Task: estimate the ML-r2SCAN result for FeCoAs2 (Pmn21).
Answer: lead of parallel spins over the best other order -34 meV per magnetic atom